Surrogate-model predictions

[ML-HSE06] monoclinic HfO2, complex of the Ag_Hf substitutional defect and Al substituting for Hf at nearest-neighbour separation: binding energy when E_F lies at mid-gap = -0.08 eV
[ML-predicted HSE06] alpha-Al2O3, P on the O sublattice and Sn occupying one Al site on neighbouring sites (remark: shallow levels aren't counted): CBM-referenced depth of ε(0/-2) = 1.68 eV
[ML-predicted HSE06] 4H-SiC, nearest-neighbor pair of O replacing a C atom and F on the C site (remark: shallow levels aren't counted): location of ε(+3/+2) above the valence band edge = 1.44 eV
[estimated HSE06] wurtzite GaN, As_N-Hf_Ga complex: binding energy (positive if they attract) (Fermi level at the valence band's top) = -0.53 eV
[ML-predicted HSE06] β-Ga2O3, Ga atom at an interstitial site beside a Mo atom occupying a Ga site (remark: shallow levels aren't counted): transition level for +3/+2 relative to the VBM = 3.36 eV